Approximate values from a learned model (not simulated directly)

[ML-r2SCAN+rVV10 with HSE06 band edges] V(110)/LiTaO3(10−10) interface: electron barrier = 0.76 eV